Learned estimates of DFT results for known or invented materials (not first-principles results).

Mn8PC3S4 (No. 119)
functional: ML-r²SCAN
ΔEf: -0.4 eV/atom

monoclinic Ca3V2O8 (100)/orthorhombic MoO3 (100) stack
functional: ML-r2SCAN+rVV10
remark: this method failed a lab check
work of separation (WoS): 0.4 J/m2

Cd4BaS5 (1 1 2) surface (No. 115), from the bulk band edges
functional: ML-r2SCAN+rVV10
E_vac − E_VBM: 5.6 eV

Pb dissolved in Rh at 550 K
functional: ML-r²SCAN
ΔG_seg (bulk → GB): -0.9 eV

RuGe (3 0 2) surface (No. 198), from the bulk band edges
functional: ML-r²SCAN
E_vac − E_VBM: 4.7 eV

AlP3O9 (1 1 -1) surface (No. 14)
functional: ML-r²SCAN
γ_surf: 0.9 J/m2

NaNbO3/Ca0.5Pb0.5Zr0.5Sn0.5O3 heterojunction, (001) orientation, at the in-plane lattice constant of LaAl0.75Ga0.25O3
functional: an ML model of a dielectric-dependent hybrid with spin–orbit coupling
remark: this method failed a lab check
CBM of the second layer relative to the first layer: 2.0 eV

Bi4Mn3Sb3P3Se15O9 (No. 156), at a temperature of 300 K
functional: ML-r2SCAN+U
isotopically pure lattice thermal conductivity: 0.8 W m⁻¹ K⁻¹

Cu3P2O8 (No. 14)
functional: ML-HSE
estimated E_gap: 3.8 eV

single-layer Sb2Te3 supported on ZrSiTe
functional: ML-r2SCAN+rVV10
unrelaxed separation energy per unit area: 0.3 J/m2

AgBaSeF (No. 129), Ag on the Ba site
functional: ML-r2SCAN+rVV10 with HSE06 band edges
remark: further charges may be stable
trap level Et − Ev (−1/0): 0.1 eV

ZrZn2Bi3P3N2O13 (P-1)
functional: ML-HSE
estimated E_gap: 3.9 eV

single-layer WSi2N4 supported on NiSi2 (111)
functional: ML-r2SCAN+rVV10 with HSE06 band edges
remark: this method failed a lab check
n-type Schottky barrier: 1.5 eV

TiAuSb (No. 139)
functional: ML-r²SCAN
estimated E_gap: 0.0 eV

Nb2Bi2CaO9 (No. 36), Cd substituting for Nb
functional: ML-r2SCAN with HSE06 band edges
remark: further charges may be stable
trap level Et − Ev (−1/0): 0.9 eV

Pt35GeS36 (Pmm2), (201) surface
functional: ML-r²SCAN
γ_surf: 1.1 J/m2

ZnMg2N2 (No. 139)
functional: ML-r²SCAN
estimated E_gap: 0.7 eV

V-doped hcp-Co at 700 K
functional: ML-r²SCAN
ΔG_seg (bulk → GB): -0.2 eV

orthorhombic GeSe (100)/rhombohedral Y6WO12 (01-12) stack, lattice match 2
functional: ML-r2SCAN+rVV10
remark: this method failed a lab check
work of separation (WoS): 0.9 J/m2

P63/mmc MoS2(0001) on P4/mmm NbRu(101)
functional: ML-r2SCAN+rVV10
remark: this method failed a lab check
work of separation (WoS): 1.6 J/m2

I dissolved in Al at 800 K
functional: ML-r²SCAN
ΔG_seg (bulk → GB): -1.8 eV

CuAl4O8H3 (P-6m2)
functional: ML-r2SCAN and HSE06
high-frequency dielectric constant: 3.3

AlGaAs (Al fraction 0.5625)/In0.6875Ga0.3125As0.5P0.5 heterojunction, (001) orientation, at the in-plane lattice constant of AlAs0.5625Sb0.4375
functional: ML-HSE06 with spin–orbit coupling
remark: this method failed a lab check
VBM of the first layer relative to the second layer: 0.0 eV

BiAl0.75Sc0.25O3/K0.5Ag0.5Ta0.75Sb0.25O3 on SrTiO3(001)
functional: an ML model of a dielectric-dependent hybrid with spin–orbit coupling
remark: this method failed a lab check
CBM of the second layer relative to the first layer: 0.2 eV